Estimated by a model fitted to DFT

We ran ML-predicted r²SCAN+rVV10 on CoSn (20-21) on top of GaF3 (01-12) (remark: this method failed a lab check: work of separation) and found that its ideal work of separation is 0.59 J m-2.
When B6P (01-12) on top of Mg2GeO4 (111) is calculated with ML-predicted r²SCAN+rVV10, the ideal work of separation is 3.52 J m-2.
When P6/mmm YGa2(10-11) on Pmc21 InGaN2(010) [wurtzite (10-10)] is calculated with ML-predicted r²SCAN+rVV10 (remark: this method failed a lab check: work of separation), the ideal work of separation is 2.04 J m-2.
We ran ML-predicted r²SCAN+rVV10 on SrSn (010) on top of PtTe (0001) and found that its ideal work of separation is 1.02 J m-2.
When MoSi2 (110) on top of ZnSe (111)B is calculated with ML-predicted r²SCAN+rVV10 (remark: this method failed a lab check: work of separation), the ideal work of separation is 1.17 J m-2.
We ran ML-predicted r²SCAN+rVV10 on orthorhombic perovskite BaTiO3 (100) on top of SrHfO3 (101) and found that its ideal work of separation is 3.07 J m-2.
We ran ML-predicted r²SCAN+rVV10 on Cmc21 SrBi2Ta2O9(110) on I-42d CuGaSe2(101) and found that its ideal work of separation is 0.9 J m-2.
When ZrTe3 (001) on top of Ag (111) is calculated with ML-predicted r²SCAN+rVV10, the ideal work of separation is 0.95 J m-2.
We ran ML-predicted r²SCAN+rVV10 on Y2C3 (110) on top of Al (110) and found that its ideal work of separation is 2.09 J m-2.
We ran ML-predicted r²SCAN+rVV10 on PdGa (100) on top of Nb3Ge (100) and found that its ideal work of separation is 3.63 J m-2.
When Fd-3m YIr2(100) on Pnma NdRhO3(100) is calculated with ML-predicted r²SCAN+rVV10 (remark: this method failed a lab check: work of separation), the ideal work of separation is 3.69 J m-2.
We ran ML-predicted r²SCAN+rVV10 on P63/mmc C(0001) on Pa-3 PdAs2(111) and found that its ideal work of separation is 0.46 J m-2.